Surrogate-model predictions for real and hypothetical materials (not first-principles results)

Within ML-r2SCAN+rVV10, rhombohedral AsBr6Yb (space group R3) is found to have an electron band mass of 19.0 m₀.